Values estimated by a neural network (not first-principles results)

With ML-r²SCAN+rVV10, we obtain for NaBeAlAs₂ (space group I-4m2, No. 119) a shear modulus of 25.1 GPa. Calculations on P substituting for S (P_S) in strontium trisulfide (SrS₃) (space group P-42₁m, No. 113) with ML-HSE06 hybrid DFT (remark: further charges may be stable) yield a (−/0) level relative to the valence band maximum of 1.10 eV.